CuB2C8N8 (C2/m) by ML-hybrid DFT (HSE06) -> predicted band gap 4.35 eV
GeCo6 (105) (I4/mmm) by ML-DFT (r2SCAN) -> surface energy 1.99 J/m²
Be7GeSe8 (P3m1), (0001) surface by ML-r2SCAN+rVV10 -> surface energy 0.50 J/m²
ScThGa2 (P4/mmm), (111) surface by ML-DFT (r2SCAN) -> work function 3.64 eV
cubic LiZn(111)/cubic Li2O(111) by ML-r2SCAN+rVV10 (remark: this method failed a lab check) -> work of separation 0.62 J/m²
YRu2P2 (I4/mmm) by ML-DFT (r2SCAN) -> phonon-limited resistivity at 300 K 22.3 μΩ cm
MgMo2O7 (P2/c) by ML-r2SCANh (remark: without LO-TO splitting) -> highest zone-center phonon 1043 cm⁻¹
Fr(HF)(H2PO4) (Pbca) by ML-DFT (r2SCAN) -> electron effective mass 0.47 electron masses
ScNb2Fe2W7 (I4) by ML-DFT (r2SCAN) -> mean linear thermal expansion at 300 K 5.6 ppm/K
ML Bi2Te3/Pd(110) interface by ML-r2SCAN+rVV10 with HSE06 band edges (remark: this method failed a lab check) -> electron barrier -0.34 eV
La3NiAlS7 (P6_3), V_S migration, ion charge: -2, path: the easiest by ML-r2SCAN on a learned potential's paths -> migration barrier 1.12 eV
NaErS2 (R-3m), Mg on Na's site by ML-r2SCAN with HSE06 band edges (remark: further charges may be stable; 4f levels left out) -> transition level above valence band (+1/0) 3.20 eV
Gd4Ga4O11 (010) (Pm), from the bulk band edges by ML-hybrid DFT (HSE06) -> ionization energy 3.92 eV
Ti3Be2 (110) (P4/mbm) by ML-DFT (r2SCAN) -> surface energy 2.38 J/m²
NaAlGe2Si (P3m1), Si migration by the vacancy mechanism, path: the easiest by ML-r2SCAN on a learned potential's paths -> migration barrier 0.85 eV
monolayer ZrS2 on Cu(100) by ML-r2SCAN+rVV10 -> unrelaxed work of separation 1.27 J/m²
ordered BeSnAs1.5P0.5 (C2), C_P by ML-r2SCAN with HSE06 band edges (remark: further charges may be stable) -> transition level above valence band (0/-1) 0.02 eV
KNaAgF6 (C2) by ML-DFT (r2SCAN) -> predicted band gap 0.74 eV
glassy HfO2-TiO2-Ta2O5 (42.8 mol% TiO2 and 7 mol% Ta2O5, balance HfO2) by ML-r2SCAN+rVV10 (remark: a learned potential made the glass) -> formation energy -3.46 eV/atom
Li2CdAs8 (P2_1) by ML-r2SCAN+U -> predicted band gap 1.03 eV
Cs2PtZn (0001) (P-3m1) by ML-r2SCAN+rVV10 -> work function 1.92 eV
glassy Ta2O5-Bi2O3-TiO2-La2O3 (28.5 mol% Ta2O5, 26 mol% Bi2O3 and 8.1 mol% La2O3, balance TiO2) by ML-r2SCAN+rVV10 (remark: a learned potential made the glass) -> formation energy -2.74 eV/atom
Li5Fe2AlO8 (100) (C2), from the bulk band edges by ML-r2SCAN+U -> ionization energy 5.11 eV
FrLiMgTe2 (I-4m2) by ML-r2SCAN+rVV10 -> shear modulus 12.3 GPa